Estimated by a model fitted to DFT

We ran ML-r²SCAN+rVV10 on CsF (100) (Fm-3m) with a Ni3Sn4 (100) (C2/m) overlayer (remark: this method failed a lab check: work of separation) and found that its work of interfacial separation is 0.7 J/m².

When LiGa (110) (Fd-3m) with a Ba2Nb5O9 (001) (P4/mmm) overlayer is calculated with ML-r²SCAN+rVV10, the work of interfacial separation is 1.26 J/m².

When I4/m Nb5Te4(110) on Fd-3m HfMo2(110) is calculated with ML-r²SCAN+rVV10, the work of interfacial separation is 2.41 J/m².

We ran ML-r²SCAN+rVV10 on NiSi (001) (Pnma) with a MgCu2 (111) (Fd-3m) overlayer and found that its work of interfacial separation is 2.98 J/m².

When Cr (100) (Im-3m) with an Y3Ge5 (001) (Fdd2) overlayer is calculated with ML-r²SCAN+rVV10, the work of interfacial separation is 3.16 J/m².

We ran ML-r²SCAN+rVV10 on Mg (0001) on BaO (001) (remark: this method failed a lab check: a work of adhesion's change between two substrates) and found that its work of separation (WoS) is 0.63 J/m².

We ran ML-r²SCAN+rVV10 on Nb3Pt (110) (Pm-3n) with a Bi2Ru2O7 (110) (Fd-3m) overlayer and found that its work of interfacial separation is 4.76 J/m².

When P63/mmc Nb4AlC3(0001) on R-3m Y2C(0001) is calculated with ML-r²SCAN+rVV10, the work of interfacial separation is 2.87 J/m².